Estimates from a network trained on simulations (not calculations)

ML-r2SCAN run on Zn3Zr2La (space group P4/mmm) finished: compression modulus = 84 GPa
ML-r2SCAN+rVV10 run on Ta2PbTe4 (space group Pm) finished: shear elastic modulus = 23.6 GPa
an ML model of a learned potential run on non-crystalline As–S (64 at.% As and 36 at.% S) finished: density (d) = 3.59 g/cc
ML-r2SCAN, from the Fermi surface run on MnFe2Co4Ga (space group R-3m) finished: average unscreened plasma frequency = 4.75 eV
ML-r2SCAN run on PtZnCr4 (space group I41/amd) finished: shear elastic modulus = 73 GPa
ML-r2SCAN run on Sc3CsF10 (space group Pbam), (021) slab, from the bulk band edges finished: valence band maximum below the vacuum level = 9.58 eV
ML-r2SCAN+rVV10 run on Cs2Rb3NaCl6 (space group C2/m) finished: enthalpy of formation = -2.24 eV atom⁻¹
ML-HSE06 + spin-orbit coupling run on AlP0.6875As0.3125/AlSb0.625As0.375 heterojunction, coherently strained to (001)-oriented InP (remark: this method failed a lab check) finished: hole barrier from AlAs0.3125P0.6875 into AlAs0.375Sb0.625 = -0.69 eV
ML-r2SCAN+U run on Ta3Li2Rb3O11 (space group Pca21) finished: compression modulus = 68 GPa
ML-r2SCAN run on crystalline Nb3W/amorphous Al2O3 gate stack (remark: a learned potential made the glass; this method failed a lab check) finished: eWF = 4.03 eV
ML-r2SCAN run on IrMnLa2N4 (space group P2/m) finished: unscreened plasma frequency = 2.60 eV
ML-r2SCAN+U run on RuCr7O12 (space group P1) finished: m_e* = 8.9 m_e
ML-r2SCAN+U+rVV10 run on MoSnO4 (space group P213) finished: shear elastic modulus = 15.6 GPa
ML-HSE06 run on Al2CaO4 (space group P21/m), (010) slab, from the bulk band edges finished: valence band maximum below the vacuum level = 6.36 eV
ML-r2SCAN+rVV10 with HSE06 band edges run on cubic Cs2TeCl6 (100)/rhombohedral NaInSe2 (10-11) heterojunction finished: hole barrier from Cs2TeCl6 into NaInSe2 = -0.61 eV
ML-r2SCAN run on Ga12Zr2GeO26 (space group P42/mnm), neutral O vacancy, O-rich regime finished: defect formation enthalpy ΔH_f = -0.01 eV
ML-r2SCAN run on PtCu2H (space group Cmcm) finished: ρ(300 K) = 6.2 μΩ·cm
ML-r2SCAN with HSE06 band edges run on BVO4 (space group I-4), F on O's site, in the growth that favours it most (remark: further charges may be stable) finished: defect formation enthalpy with the Fermi energy at midgap = 0.45 eV
ML-r2SCAN run on Rh2La3Si3 (space group Cmcm) finished: predicted band gap = 0.00 eV
ML-PBEsol run on WTaAlO7 (space group P63mc), (10-12) slab finished: valence band maximum below the vacuum level = 7.44 eV
ML-r2SCAN run on Mn4Sc3CaSrK3O16 (space group P21/m) finished: compression modulus = 144 GPa
ML-r2SCAN+rVV10 run on non-crystalline La–Si–C–N (47 at.% La, 4 at.% Si, 35 at.% C and 14 at.% N, mass density 2.797 g cm⁻³) (remark: a learned potential made the glass) finished: formation energy = -0.41 eV atom⁻¹
ML-r2SCAN+rVV10 with HSE06 band edges run on SbH3 (space group R-3), Sb vacancy (remark: further charges may be stable) finished: (+1/0) defect level above the top of the valence band = 1.31 eV
ML-r2SCAN run on Sn2In2Y10N5 (space group P-6m2) finished: enthalpy of formation = -1.33 eV atom⁻¹
ML-r2SCAN run on Ga4Ag4Hf3 (space group Immm), (011) slab finished: surface energy σ = 1.36 J/m^2
ML-r2SCAN run on Au3Pt4Fe3ZnSc2 (space group P63/mmc) finished: unscreened plasma frequency = 3.17 eV
ML-HSE06, on the structure from r2SCAN run on Ru2Sr3O9 (space group P-1) finished: ε_∞ (HSE06) = 4.42
ML-r2SCAN run on ordered Zr0.5Ti0.5Cu2 (space group F-43m), (100) slab finished: surface energy σ = 1.91 J/m^2
ML-r2SCAN+rVV10 with HSE06 band edges run on P63/mmc AlTi4N3(0001) on Fm-3m SrS(100) (remark: this method failed a lab check) finished: n-type Schottky barrier = 0.05 eV
ML-HSE06 run on Li(GeF6)2 (space group P-1) finished: optical dielectric constant = 2.12
ML-HSE06 run on Al4C3 (space group R-3m), Si-on-Al substitution (remark: further charges may be stable) finished: (+1/0) defect level above the top of the valence band = 2.20 eV
ML-HSE06 + spin-orbit coupling run on In0.1875Al0.125Ga0.6875As0.5P0.5/AlSb0.5625As0.4375 heterojunction, coherently strained to (110)-oriented InP (remark: this method failed a lab check) finished: hole barrier from In0.1875Al0.125Ga0.6875As0.5P0.5 into AlAs0.4375Sb0.5625 = -0.17 eV